# Machine-learning estimates for possibly hypothetical materials

Formula	Symmetry	Case	Method	Ionization energy [eV]
tetragonal ordered Mg0.5Zn0.5O(101) slab	I41/amd	from the bulk band edges	ML-HSE06	5.9
rhombohedral potassium gadolinium telluride KGdTe2(10-14) slab	R-3m	from the bulk band edges	ML-HSE06	4.9
CsNaMg8Sb4P2	Pm	(100) surface, from the bulk band edges	ML-HSE06	3.4
Sr3Ca2Hf3Sc4O17	P-1	(111) surface, from the bulk band edges	ML-HSE06	6.2
trigonal HgCdH3Br(10-10) slab	P-3m1	from the bulk band edges	ML-r²SCAN	6.3
monoclinic iron titanium oxide Fe2Ti2O7(20-1) slab	C2/m	from the bulk band edges	ML-HSE06	8.6
triclinic magnesium manganese vanadium oxide Mg2MnVO4(101) slab	P-1	from the bulk band edges	ML-r²SCAN	2.6
monoclinic AuS6Ba2(11-1) slab	C2/m	from the bulk band edges	ML-HSE06	5.0
rhombohedral Bi4La2Ca3Br6O12(0001) slab	R-3m	from the bulk band edges	ML-HSE06	7.3
BaO2	I4/mmm	(001) surface, from the bulk band edges	ML-HSE06	5.4
InSbSe3	Pnma	(001) surface, from the bulk band edges	ML-r2SCAN+rVV10	5.8
monoclinic Cr2Ca2O2S3(10-1) slab	C2/m	from the bulk band edges	ML-HSE06	5.1
trigonal CrLi2O2F(0001) slab	P-3m1	from the bulk band edges	ML-HSE06	5.3
monoclinic MgN3H13B2(10-2) slab	P21/c	from the bulk band edges	ML-HSE06	6.9
monoclinic bismuth chromium oxide Bi2CrO6(20-1) slab	C2/c	from the bulk band edges	ML-HSE06	7.4
KSbF6	R-3	(10-14) surface, from the bulk band edges	ML-r²SCAN	10.5
Ca2Ti3O8	C2/m	(10-1) surface, from the bulk band edges	ML-HSE06	7.6
orthorhombic strontium phosphide Sr3P4(100) slab	Fdd2	from the bulk band edges	ML-HSE06	4.0
orthorhombic BaRbAsS4(101) slab	Pnma	from the bulk band edges	ML-HSE06	5.5
tetragonal GaCuGe2P4(103) slab	I-4	from the bulk band edges	ML-HSE06	5.4
trigonal WInAl6Sr2O14(11-21) slab	P-3	from the bulk band edges	ML-r²SCAN	4.4
AgHg2AlTe4	I-42m	(100) surface, from the bulk band edges	ML-HSE06	5.5
tetragonal lanthanum molybdenum oxide La2MoO5(110) slab	I4/m	from the bulk band edges	ML-r2SCAN+U	3.7
orthorhombic ZnOHF(010) slab	P212121	from the bulk band edges	ML-HSE06	8.1
cubic Zn4As6N12O(100) slab	I-43m	from the bulk band edges	ML-HSE06	7.1
monoclinic In2MnSe2S2(001) slab	C2	from the bulk band edges	ML-r2SCAN+rVV10	6.4
tetragonal silver zinc yttrium oxide AgZn2YO4(211) slab	I-42m	from the bulk band edges	ML-r²SCAN	5.1
cubic ordered Al0.25Ga0.75P(210) slab	P-43m	from the bulk band edges	ML-HSE06	5.6
orthorhombic calcium iridium oxide Ca2IrO4(011) slab	Fddd	from the bulk band edges	ML-r²SCAN	3.3
trigonal strontium hafnium niobium oxide Sr4Hf2Nb2O13(11-20) slab	P-3	from the bulk band edges	ML-HSE06	7.2
triclinic Cd6NpO5F8(1-20) slab	P-1	from the bulk band edges	ML-HSE06	7.7
monoclinic sodium strontium cerium oxide Na2Sr3CeO6(13-4) slab	C2/m	from the bulk band edges	ML-r²SCAN	4.2